Estimated by a model fitted to DFT

Q: What does ML-estimated HSE06 give for the first-neighbour pair formed by the La-on-Hf substitution and a single Mg atom replacing Si in hafnon, HfSiO4?
A: The binding energy (positive if they attract) (Fermi level at the conduction band's bottom) is -0.72 eV.

Q: What does ML-HSE06 give for the Li-on-B substitution with one Ag atom in place of a host B atom as its nearest neighbour in BN (space group F-43m) (remark: shallow levels aren't counted)?
A: The transition level for -1/-2 relative to the VBM is 2.16 eV.

Q: What does ML-estimated HSE06 give for Na at a Hf site next to Si at a Hf site in monoclinic HfO2 (remark: shallow levels aren't counted)?
A: The -1/-3 thermodynamic level (from VBM) is 1.86 eV.

Task: estimate the ML-predicted r2SCAN result for the Sc interstitial [+1] in BeO (space group P63mc) (wurtzite).
Answer: long-range migration barrier 1.31 eV

Q: What does ML-HSE06 give for the first-neighbour pair formed by Li on the Al sublattice and the O monovacancy in theta-Al2O3?
A: The binding energy (positive if they attract) (Fermi level at the valence band's top) is 0.62 eV.

Task: estimate the ML-estimated HSE result for vanadium migration by the interstitial mechanism in BAs (space group F-43m) (zinc-blende, charge +3).
Answer: migration barrier 2.35 eV

Q: What does ML-predicted HSE06 give for Ge on Sr's site next to Zr on Sr's site in tetragonal SrTiO3 (remark: shallow levels aren't counted)?
A: The ε(0/-1) above the valence band maximum is 3.32 eV.

Q: What does ML-HSE06 give for an extra Fe atom between lattice sites in the first coordination shell of an interstitial Cr atom in diamond cubic Si?
A: The binding energy of the neutral pair is 0.56 eV.

Q: What does ML-estimated HSE06 give for Zn on C's site next to interstitial K in diamond?
A: The energy released by the reaction Zn_C(-1) + K_i(+1) → Zn_C–K_i(0) is 2.34 eV.

Task: estimate the ML-predicted HSE06 result for a complex of a single F atom replacing O and an extra Li atom between lattice sites at nearest-neighbour separation in cubic In2O3.
Answer: binding energy (positive if they attract) (F_O(+1) + Li_i(+1) → F_O–Li_i(+2)) -0.35 eV

Task: estimate the surrogate r2SCAN result for P_W with a neighbouring V_W in W (bcc).
Answer: activation energy for migration 1.96 eV

Q: What does ML-HSE06 give for F on the S sublattice directly beside the S monovacancy in 2H-WS2 (space group P63/mmc)?
A: The defect-pair binding energy for F_S(0) + v_S(0) → F_S–v_S(0) is 0.28 eV.